| Compound | Space group | Theory | Modulus of rigidity [GPa] |
|---|---|---|---|
| LaMgPt2 | Fm-3m | ML-r2SCAN | 16.4 |
| Nb3V(PO4)4 | P2/c | ML-r2SCAN+U | 51 |
| In5W4Rh | Pm | ML-r2SCAN | 47.2 |
| Zr4RhGe | #97 | ML-r2SCAN | 32.5 |
| YTiW2C3 | Cm | ML-r2SCAN | 130 |
| Ca2SnSe4 | #8 | ML-r2SCAN+rVV10 | 18.4 |
| Li4Al3NbO8 | P3m1 | ML-r2SCAN | 105 |
| Zr3Si3N | #227 | ML-r2SCAN | 94 |